These calculated values have been blurred a little, so none is exact.

We consider Si on La's site next to Zr on La's site in hexagonal La2O3 (P-3m1) (remark: the host may rearrange around Si_La–Zr_La(0); a level of Zr_La(0) may be missing), for which the approximate HSE06 complex binding energy for neutral defects (positive = bound) is about 0.57 eV.
The approximate HSE06 result for the site energy inside Si0.75Ge0.25 with respect to that inside Si of an interstitial Cl atom at the Si0.75Ge0.25-on-Si(001) interface (1.69 × 10¹⁴ atoms per square centimeter) (remark: the alloy is an ordered stand-in) is -0.1 eV.
Approximate r2SCAN puts the ΔE relative to the closest pair (lowest found, q = +2, d = 3.23 Å) for the (C_{Ga} + O_{N}) complex in wurtzite gallium nitride (P63mc) at about 0.9 eV.
The energy of segregation to the interface from within InP obtained with approximate r2SCAN for B replacing Al or In at the interface of In0.5Al0.5As grown on InP(001) (1.43 × 10¹⁴ atoms per square centimeter) is about -0.14 eV.
Note that the approximate r2SCAN change in band lineup (Al0.25Ga0.75As minus GaAs) for phosphorus occupying the arsenic site at the boundary between the Al0.25Ga0.75As layer and the underlying GaAs(001) (0.78 × 10¹⁴ atoms per square centimeter) is about 0.00 eV.
For the complex binding energy for Na_{Zn}^- + Vac_{O}^2+ -> (Na_{Zn}–Vac_{O})^+ (positive = bound) of the (Na_{Zn} + Vac_{O}) complex in B4 zinc oxide (remark: a level of Na_Zn may be missing), approximate PBE0 yields about 1.1 eV.
Our approximate r2SCAN estimate of the charge-state transition level (3+/0) referenced to the VBM for the (N_{O} + Nb_{Zr}) complex in monoclinic zirconia is about 1.0 eV.
For monolayer MoSe2 stacked on monolayer phosphorene (remark: this method failed a lab check: barrier for holes), the hole barrier from phosphorene into MoSe2 expected from approximate r2SCAN+rVV10 with HSE06 band edges is 0.2 eV.
What does approximate HSE06 give for the metastable charge-state transition level (+/0) referenced to the VBM of the (N_{O} + Y_{Zr}) complex in m-zirconia? 1.6 eV.
For the E_seg at the most stable site of Rh-doped Mo at 400 K, approximate r2SCAN yields -1.7 eV.
For Pmc21 ScAlN2(100) [wurtzite (11-20)] on P63/mmc InGaO3(0001), the hole barrier from ScAlN2 into InGaO3 expected from approximate r2SCAN+rVV10 with HSE06 band edges is about 1.84 eV.
